Neural-network predictions for materials that may not exist (not calculations).

formula  space group  method  remark  maximum zone-center phonon frequency (no LO-TO splitting) [cm^-1]
K6Mo2O9  Fm-3m  ML-r²SCAN  without LO-TO splitting  865
Na3Cu2FeO6  P3m1  ML-r²SCAN+U  without LO-TO splitting  613
C16H19NO  P-1  ML-r²SCAN  without LO-TO splitting  3159
C3H7O5P  P21/c  ML-r²SCAN+rVV10  without LO-TO splitting  3399
SrCa2Sn3Te6  C2/m  ML-r²SCAN+rVV10  without LO-TO splitting  183
Hg3Nb2O8(TeO3)  C2/m  ML-r²SCAN+U  without LO-TO splitting  884
Li3LaBi2  P-3m1  ML-r²SCAN  without LO-TO splitting  352
Sr3Fe2(TeO3)6  R-3c  ML-r²SCAN+U  without LO-TO splitting  798
Cs2Te (cesium telluride)  Fm-3m  ML-HSEsol  without LO-TO splitting  105
Ba2PtO4  Pbam  ML-r²SCAN  without LO-TO splitting  565
Lu2ScB3O9  R-3c  ML-r²SCANh  without LO-TO splitting  1299
CrSn2(CO3)2  C2/m  ML-r²SCAN+U+rVV10  without LO-TO splitting  1648
NbHgF6  Immm  ML-PBEsol+U  without LO-TO splitting  668
double perovskite La2MgSnO6  -  ML-r²SCAN  without LO-TO splitting  656
CdIn18P18S  R3  ML-r²SCANh  without LO-TO splitting  350
Mg8Ni3Mn2O13  Cm  ML-r²SCAN+U  without LO-TO splitting  597
Y6HfN6F2  R-3m  ML-r²SCAN  without LO-TO splitting  568
CaMgZr2N4  Cmcm  ML-r²SCAN  without LO-TO splitting  776
Sr3EuNi48Bi6Sb18  P3m1  ML-r²SCAN  without LO-TO splitting  272
Cs2Zn2(SO4)3  P213  ML-HSE  without LO-TO splitting  1249
LiPdCl4  P-1  ML-r²SCAN+rVV10  without LO-TO splitting  378
Zr7ScAl23Zn7N38  R-3m  ML-r²SCAN  without LO-TO splitting  834
Li7Ti17MnN26  Imm2  ML-r²SCAN  without LO-TO splitting  752
MgNb2O6  Pbcn  ML-r²SCAN  without LO-TO splitting  878
Rb2SnF6 (rubidium hexafluorostannate)  P42/mnm  ML-r²SCAN  without LO-TO splitting  591
Sr3Si2  P4/mbm  ML-r²SCAN  without LO-TO splitting  321
Ac2As4O9  P-1  ML-r²SCAN  without LO-TO splitting  837
VZrGa  Pnma  ML-r²SCAN  without LO-TO splitting  268
CuTcO4Br  P-1  ML-r²SCAN  without LO-TO splitting  949
La2S3O12  C2/c  ML-r²SCAN  without LO-TO splitting  1253
RbGaS2  C2/c  ML-r²SCAN+rVV10  without LO-TO splitting  395
La6Ti2Ni3O16  Pbcn  ML-r²SCAN  without LO-TO splitting  758